Estimated by a model fitted to DFT

According to ML-estimated r²SCAN+rVV10, the Gd2BiO2(103)/MnPt(101) interface has an interfacial work of separation of 1.89 J m⁻². At the ML-estimated r²SCAN+rVV10 level, Pm-3m Cu3Au(100) on I-42d ZnGeP2(110) (remark: this method failed a lab check: work of separation) shows an interfacial work of separation of 2.21 J m⁻².